Hf2ThSe6 in C2/m | ML-r2SCAN+rVV10 | F_vib including zero-point energy at 50 K: 23 meV atom⁻¹
YGe3N5 in C2 | ML-r²SCAN | F_vib including zero-point energy at 50 K: 79 meV atom⁻¹
CeZr7O16 in P-1 | ML-r²SCAN | F_vib including zero-point energy at 50 K: 67 meV atom⁻¹
U3Ta3Tl2Fe4O21 in C2/c | ML-r2SCAN+U | F_vib including zero-point energy at 50 K: 59 meV atom⁻¹